Estimates from a network trained on simulations for materials that may not exist

ML-r²SCAN run on Nb3V3PtSe2 [P-42m], Nb and V on each other's sites, charge: 0 finished: energy to exchange two nearby atoms = 0.13 eV
ML-r2SCAN with HSE06 band edges run on ScPd on a Si(001) substrate, with segregated In (remark: this method failed a lab check) finished: electron barrier = 0.27 eV